# Estimates from a network trained on simulations for possibly hypothetical materials (not simulated directly)

Ge₃O₃N₂ (C2, No. 5) was studied in ML-r²SCAN shifted to the HSE06 gap, where its birefringence at long wavelengths equals 0.072.
Ni₃Sb deposited on ZnO(0001̄) was studied in ML-r²SCAN with HSE06 band edges (remark: this method failed a lab check), where its hole barrier equals 2.09 eV.
A lanthanum atom occupying a mercury lattice site (La_{Hg}) in velikite (Cu₂HgSnS₄) was studied in ML-r²SCAN with HSE06 band edges (remark: further charges may be stable), where its transition level below conduction band (+1/0) equals 0.00 eV.
Sc₃Ir₂Pd₂Si₄ (Immm, No. 71) was studied in ML-DFT (r2SCAN), where its absorption of a small sphere in water (400 to 700 nm) equals 13.6 μm²/μm³.
Within ML-r²SCAN shifted to the HSE06 gap+SOC, Cs₅NaCl₆ (C2/m, No. 12) is found to have a refractive index at 589 nm of 1.60.
Within ML-DFT (r2SCAN), Mn₃RhSe₆ (R3, No. 146) is found to have a sunlight absorbed by an opaque piece of 55.5 %.
Within ML-r²SCAN+rVV10, Ca₂La₇Bi₃Se₄S₂ (P3̄m1, No. 164) is found to have an interband ε2 (1 eV) of 8.7.
Zr₃BiPt₂Zn₂Al (Amm2, No. 38) was studied in ML-DFT (r2SCAN), where its interband ε2 (1.25 eV) equals 29.4.